Machine-learning estimates, not calculations

[ML-estimated HSE06] polar orthorhombic HfO2, nearest-neighbor pair of Zr on the Hf site and a P atom occupying an O site (remark: shallow levels aren't counted): transition level above valence band (+3/+1) = 2.4 eV
[ML-estimated HSE06] wurtzite AlN, one Li atom in an interstitial position and substitutional Ta on the Al site on neighbouring sites (remark: shallow levels aren't counted): transition level above valence band (+1/0) = 4.63 eV
[surrogate HSE06] alpha-quartz SiO2 (space group P3221), substitutional Ga on the Si site directly beside the P_O substitutional defect (remark: shallow levels aren't counted): transition level above valence band (+1/0) = 2.69 eV
[estimated HSE06] α-Al2O3, nearest-neighbor pair of a V_Al vacancy and P at an O site (remark: shallow levels aren't counted): transition level for +4/+2 relative to the VBM = 1.69 eV
[ML-predicted HSE06] cubic diamond (C), one Ba atom in place of a host C atom immediately neighbouring Sn at a site normally held by C (remark: shallow levels aren't counted): -1/-2 level relative to the VBM = 4.76 eV
[estimated HSE06] monoclinic ZrO2 (space group P21/c), Fe_Zr-Ti_Zr pair (remark: shallow levels aren't counted): 0/-1 thermodynamic level (from VBM) = 1.28 eV
[estimated HSE06] MgO (space group Fm-3m), complex of the As-on-Mg substitution and the N_i defect at nearest-neighbour separation (remark: shallow levels aren't counted): +4/+3 charge-state transition energy above the VBM = 0.68 eV
[ML-HSE06] diamond cubic Si (space group Fd-3m), first-neighbour pair formed by substitutional F on the Si site and one Te atom in place of a host Si atom (remark: shallow levels aren't counted): transition level for +1/0 relative to the VBM = 0.91 eV